Surrogate-model predictions

ML-HSE06 run on wurtzite AlN (space group P63mc), Fe atom occupying an Al site beside Al at a N site (remark: shallow levels aren't counted) finished: position of the +2/+1 level above the VBM = 2.44 eV
ML-HSE06 run on silicon, nearest-neighbour configuration of a single Ag atom replacing Si and Bi substituting for Si finished: binding energy (positive if they attract) (Ag_Si(0) + Bi_Si(+1) → Ag_Si–Bi_Si(+1)) = 0.38 eV
ML-predicted HSE06 run on o-HfO2 (space group Pca21), B on Hf's site next to Si on Hf's site (remark: shallow levels aren't counted) finished: thermodynamic charge transition level (+2/+1) from the valence band = 0.72 eV
surrogate HSE06 run on zinc-blende SiGe, C on Si's site next to interstitial Ge, an ordered alloy finished: binding energy with the Fermi level at the valence band's top = 0.9 eV
ML-predicted HSE06 run on α-Ge, single Na interstitial and the Si-on-Ge substitution on neighbouring sites finished: binding energy evaluated at the conduction band's bottom = -0.01 eV
surrogate HSE06 run on β-Ga2O3, W on Ga's site next to interstitial O (remark: shallow levels aren't counted) finished: +1/0 level relative to the VBM = 2.96 eV
ML-predicted HSE06 run on bixbyite In2O3, Re_In-S_O complex finished: binding energy at E_F = mid-gap = -0.47 eV
ML-HSE06 run on α-quartz SiO2, complex of a single Sr atom replacing Si and S occupying one O site at nearest-neighbour separation finished: complex binding energy for total charge 0 = 3.63 eV